Estimates for ideal, clean interfaces

[ML-r²SCAN+rVV10] orthorhombic Ti₆Ge₅(010)/hexagonal GaN(112̄0) interface (remark: this method failed a lab check: work of separation): work of interfacial separation = 2.47 J/m²